- NaAgSn2N2O10 (P1), (011) surface, from the bulk band edges: ML-r2SCAN meta-GGA valence band maximum below the vacuum level 6.70 eV
- NiBa<sub>3</sub>O<sub>4</sub> (No. 65), (201) surface, from the bulk band edges: ML-HSE06 hybrid DFT valence band maximum below the vacuum level 3.81 eV
- copper scandium oxide (CuScO<sub>2</sub>) (No. 194), (10-10) surface, from the bulk band edges: ML-HSE06 hybrid DFT valence band maximum below the vacuum level 5.76 eV
- C<sub>18</sub>H<sub>16</sub>N<sub>2</sub>S<sub>2</sub> (No. 14), (100) surface, from the bulk band edges: ML-r2SCAN meta-GGA valence band maximum below the vacuum level 5.04 eV